These calculated values have been blurred a little, so none is exact

approximate HSE06 run on diamond, complex of tin on the carbon site and tin replacing a carbon atom (remark: Sn_C–Sn_C(+2) may not be converged) finished: pair binding energy (Sn_C(0) + Sn_C(0) + 2 h⁺ → Sn_C–Sn_C(+2)) = -1.15 eV
approximate HSE06 run on beta-Si3N4 (space group P63/m), complex of Si at a N site and substitutional Ti on the Si sublattice finished: position of the +1/0 level above the VBM = 2.13 eV
approximate HSE06 run on α-quartz SiO2 (space group P3221), single Mg atom replacing Si with substitutional N on the O site as its nearest neighbour (remark: Mg_Si–N_O can rearrange into a lower defect; the host may rearrange around Mg_Si(+1); a lower state of Mg_Si(+1) may be missing) finished: fixed-charge binding energy for Mg_Si(+1) + N_O(+1) → Mg_Si–N_O(+2) = 4.96 eV
approximate HSE06 run on diamond cubic Si, complex of In in place of one Si atom and a H_i interstitial finished: binding energy when E_F lies at the conduction band's bottom = 0.04 eV
approximate HSE06 run on wurtzite ZnO (space group P63mc), nearest-neighbour pair of Mg occupying one Zn site and a single Cl atom replacing O finished: binding energy of the complex formed via Cl_O(+1) + Mg_Zn(0) → Cl_O–Mg_Zn(+1) = -0.25 eV
approximate HSE06 run on monoclinic HfO2, complex of carbon on the oxygen site and strontium on the hafnium site finished: energy gain upon C_O(0) + Sr_Hf(-2) → C_O–Sr_Hf(-2) = 0.99 eV
approximate HSE06 run on 2H-MoS2 (space group P63/mmc), complex of C substituting for S and Se on the S site finished: pair binding energy at total charge 0 = 0.56 eV
approximate HSE06 run on zircon-type ZrSiO4, O vacancy next to a missing Si atom (remark: v_O–v_Si can rearrange into a lower defect; v_Si can rearrange into a lower defect) finished: binding energy (positive if they attract) (v_O(+1) + v_Si(-4) → v_O–v_Si(-3)) = 3.57 eV
approximate HSE06 run on GeO2 (space group P3121), N interstitial in the -1 charge state, α-quartz finished: kinetic barrier to long-range diffusion (in all three dimensions) = 1.67 eV
approximate HSE06 run on sphalerite (ZnS), nearest-neighbor pair of a vacancy on the Zn site and substitutional Ag on the Zn sublattice (remark: the host may rearrange around Ag_Zn–v_Zn(0); Ag_Zn–v_Zn can rearrange into a lower defect) finished: binding energy (attraction positive) for Ag_Zn(0) + v_Zn(0) → Ag_Zn–v_Zn(0) = 0.5 eV
approximate HSE06 run on wurtzite AlN, C_N-Hf_Al pair finished: ε(0/-1) referenced to the valence band edge = 5.72 eV
approximate HSE06 run on HfZrO4 (space group Pc), Mg-on-Hf substitution as a nearest neighbour of one Sr atom in place of a host Hf atom, an ordered alloy (remark: the host may rearrange around Mg_Hf–Sr_Hf(-2)) finished: -2/-4 thermodynamic level below the CBM = 3.35 eV
approximate HSE06 run on GaAs, Mg(i)^+2, zinc-blende finished: long-range migration barrier (in all three dimensions) = 1.01 eV
approximate r2SCAN run on ZrN, C on the N site paired with a N vacancy, rock-salt finished: migration energy (in all three dimensions) = 4.53 eV
approximate HSE06 run on monoclinic ZrO2, Hf on Zr's site next to Ta on Zr's site finished: +1/0 ionization level above the VBM = 4.37 eV
approximate HSE06 run on α-Al2O3, C at an Al site paired with a missing O atom (remark: C_Al–v_O(-1) can rearrange into a lower defect; C_Al–v_O can rearrange into a lower defect) finished: transition level above valence band (+1/-1) = 4.73 eV
approximate r2SCAN run on InP (space group F-43m), interstitial Hf diffusion, zinc-blende, charge +2 finished: migration enthalpy (in all three dimensions) = 1.35 eV
approximate HSE06 run on Y2O3 (space group Ia-3), interstitial Ru diffusion, bixbyite, charge +1, unpaired electrons: 1 (remark: If the spin changes on the way, to 3 unpaired electrons, the barrier in r2SCAN could be as low as 2.10 eV; If the spin changes on the way, to 3 unpaired electrons, the barrier in HSE06 could be as low as 2.14 eV) finished: diffusion barrier (in all three dimensions) = 2.1 eV
approximate HSE06 run on 3C-SiC, N occupying one C site as a nearest neighbour of a single Al atom replacing Si finished: energy released by the reaction Al_Si(-1) + N_C(+1) → Al_Si–N_C(0) = 1.49 eV
approximate r2SCAN run on SnO2, Zr_Sn bound to a nearest-neighbour Sn vacancy in the -4 charge state, rutile finished: activation energy for migration (in all three dimensions) = 3.68 eV
approximate HSE06 run on wurtzite GaN, Ge on Ga's site next to a vacancy of Ga finished: binding energy at E_F = mid-gap = 1.16 eV
approximate HSE06 run on bixbyite In2O3, F_i-H_i pair (remark: F_i can rearrange into a lower defect) finished: fixed-charge binding energy (q = +1) = -0.23 eV
approximate HSE06 run on 2H-WSe2, P_Se-V_W complex (remark: P_Se–v_W(-3) may not be converged; P_Se–v_W can rearrange into a lower defect) finished: -2/-3 charge-state transition energy above the VBM = 0.86 eV
approximate r2SCAN run on BN (space group F-43m), He_i [0], zinc-blende finished: migration barrier (in all three dimensions) = 2.44 eV